Surrogate-model predictions

Compound; Theory; Interfacial work of separation [J m⁻²]
cubic Cu3Au(111) on a cubic ZrN(100) substrate; surrogate r2SCAN+rVV10; 2.2